Estimated by a model fitted to DFT

Crystal; Symmetry; Case; Theory; Result
baddeleyite-type HfO2; -; Re_Hf-Ta_Hf complex; ML-estimated HSE06; binding energy (positive if they attract) (between neutral defects) 0.22 eV
α-Al2O3; R-3c; interstitial Be atom paired with O at an interstitial site at nearest-neighbour distance; ML-estimated HSE06; reaction energy gain for Be_i(0) + O_i(-2) → Be_i–O_i(-2) 0.64 eV